Properties predicted by machine learning for known or invented materials:

| Formula | Space group | Case | Functional | Remark | Result |
|---|---|---|---|---|---|
| ErWTi2 | #62 | neutral Vac_Ti defect, under titanium-rich conditions | ML-r²SCAN | - | formation energy 2.33 eV |
| P-31m Ta2N(0001) on P4/nmm TaMoN(001) | - | - | ML-r²SCAN+rVV10 | this method failed a lab check | interface separation energy 3.82 J/m² |
| AlxGa1−xAs (x = 0.75)–GaAs1−xPx (x = 0.0625) heterointerface, (001) orientation, at the in-plane lattice constant of GaAs | - | - | ML-HSE06 + spin-orbit coupling | this method failed a lab check | conduction band offset (GaAs0.9375P0.0625 relative to Al0.75Ga0.25As) -0.19 eV |
| TaB(111) deposited on Ta2Ni(101) | - | - | ML-r²SCAN+rVV10 | this method failed a lab check | interface separation energy 5.43 J/m² |
| FeTiTe3 | #11 | (1 1 1)-oriented surface | ML-r²SCAN+rVV10 | - | surface energy γ 0.31 J/m² |
| LaTiSi3 | #147 | (Ti_Si + Si_Ti) defect complex, charge: 0 | ML-r²SCAN | - | site-exchange energy for two neighboring atoms 2.50 eV |
| CaRh2Au2 | #139 | (Au_Rh + Rh_Au) defect complex, charge: 0 | ML-r²SCAN | - | site-exchange energy for two neighboring atoms 0.15 eV |
| BaSrY2S5 | #62 | Vac_Sr defect, under the most favorable growth conditions for the defect | ML-r²SCAN with HSE06 band edges | further charges may be stable | formation energy with the Fermi level at midgap 1.04 eV |
| LiAuAl2 | Fm-3m | (110) surface | ML-r²SCAN | - | work function 3.63 eV |
| KYS2(0001) on an InSe(0001) (P-6m2) substrate | - | - | ML-r²SCAN+rVV10 with HSE06 band edges | - | valence band offset (KYS2 relative to InSe) 1.09 eV |
| amorphous La38Si35Al27 oxide | - | - | ML-r²SCAN+rVV10 | a learned potential made the glass | dens. 4.31 g/cm^3 |
| Al0.875Ga0.125As0.875P0.125–HgxZn1−xSe (x = 0.0625) heterointerface, (110) orientation, at the in-plane lattice constant of GaAs | - | - | ML-HSE06 + spin-orbit coupling | this method failed a lab check | valence band offset (Al0.875Ga0.125As0.875P0.125 relative to Hg0.0625Zn0.9375Se) 0.42 eV |
| amorphous Si56P30Y14 oxide | - | - | ML-r²SCAN | a learned potential made the glass | static relative permittivity 5.26 |
| RaBiO3 | #146 | - | ML-r²SCAN | - | high-frequency dielectric constant 5.05 |
| La2Mg4Al4O13 | P1 | neutral O vacancy, O-rich | ML-r²SCAN | - | formation energy 6.45 eV |
| Ga/6H-SiC(000-1) Schottky contact | - | - | ML-r²SCAN with HSE06 band edges | this method failed a lab check | φ_Bn 2.18 eV |
| Li6MgTi2 | #166 | (10-14)-oriented surface | ML-r²SCAN | - | surface energy γ 0.70 J/m² |
| ScZn on AlGaN2(0001) | - | - | ML-r²SCAN with HSE06 band edges | this method failed a lab check | φ_Bn 1.24 eV |
| PbSiF6 | #166 | (11-20)-oriented surface | ML-r²SCAN+rVV10 | - | VBM depth below vacuum 9.44 eV |
| Fe3Mo gate electrode on a-Al2O3 | - | - | ML-r²SCAN | a learned potential made the glass; this method failed a lab check | effective work function (EWF) 4.27 eV |
| Re-doped Ni at 700 K | - | - | ML-r²SCAN | - | GB segregation free energy -0.16 eV |
| MgTe | F-43m | Fe on Mg's site | ML-HSE06 | further charges may be stable | (-1/0) level relative to the valence band maximum 2.61 eV |
| HfZrAsPF2 | P21/c | - | ML-r²SCAN | - | r2SCAN electronic dielectric constant 13.1 |
| Be5Te3S2 | I-4m2 | S vacancy | ML-DD-RSH-CAM | further charges may be stable | (0/+1) level relative to the valence band maximum 1.62 eV |